# Predictions of a model fitted to DFT for possibly hypothetical materials (not simulated directly)

ML-r2SCAN+rVV10 with HSE06 band edges run on Ca5Sn2As6 in Pbam, No. 55, Mn dopant on a Ca site (Mn_{Ca}), in the growth regime where the defect forms most readily (remark: further charges may be stable) finished: energy of defect formation with the Fermi level at the gap centre = 0.6 eV
ML-r2SCAN+rVV10 with HSE06 band edges run on Sb2S3 in C2/m, F on S's site, in the growth that favours it most (remark: further charges may be stable) finished: energy of defect formation with the Fermi level at the gap centre = 0.3 eV
ML-r2SCAN+rVV10 with HSE06 band edges run on ordered CdS0.25Se0.75 in P-43m, No. 215, Se interstitial (Se_{i}), in the growth regime where the defect forms most readily (remark: further charges may be stable) finished: energy of defect formation with the Fermi level at the gap centre = 1.5 eV
an ML model of the study of a defect (r2SCAN, against HSE06's band edges) run on FeTe2 in Pnnm, Be on Fe's site (remark: further charges may be stable) finished: defect formation energy (DFE) with EF at the center of the band gap, under defect-favoring growth conditions = 0.9 eV
ML-r2SCAN with HSE06 band edges run on BaLaInSe4 in Cc, Se on Ba's site, in the growth that favours it most (remark: further charges may be stable) finished: energy of defect formation with the Fermi level at the gap centre = 1.1 eV
ML-r2SCAN with HSE06 band edges run on ZnAu2Cl8 in P21/c, interstitial Au, in the growth that favours it most (remark: further charges may be stable) finished: energy of defect formation with the Fermi level at the gap centre = 0.7 eV
ML-r2SCAN+rVV10 with HSE06 band edges run on Ag6TaNbS8 in P-4m2, No. 115, S-on-Nb antisite defect (S_{Nb}), in the growth regime where the defect forms most readily (remark: further charges may be stable) finished: energy of defect formation with the Fermi level at the gap centre = 2.4 eV
ML-r2SCAN+rVV10 with HSE06 band edges run on InGa2Te3 in C2/m, No. 12, Br dopant on a Te site (Br_{Te}), in the growth regime where the defect forms most readily (remark: further charges may be stable) finished: energy of defect formation with the Fermi level at the gap centre = 0.8 eV
ML-r2SCAN with HSE06 band edges run on CaY2S4 in Cmcm, Mg on Y's site, in the growth that favours it most (remark: further charges may be stable) finished: energy of defect formation with the Fermi level at the gap centre = 0.7 eV
ML-r2SCAN with HSE06 band edges run on zinc blende MgS, interstitial Cl atom (Cl_{i}), in the growth regime where the defect forms most readily (remark: further charges may be stable) finished: energy of defect formation with the Fermi level at the gap centre = 2.2 eV
ML-r2SCAN+rVV10 with HSE06 band edges run on AgP15 in P-1, No. 2, interstitial In atom (In_{i}), in the growth regime where the defect forms most readily (remark: further charges may be stable) finished: energy of defect formation with the Fermi level at the gap centre = 2.2 eV
an ML model of the study of a defect (r2SCAN+rVV10, against HSE06's band edges) run on CuFeRh4Se8 in F-43m, Mg on Cu's site (remark: further charges may be stable) finished: defect formation energy (DFE) with EF at the center of the band gap, under defect-favoring growth conditions = 0.4 eV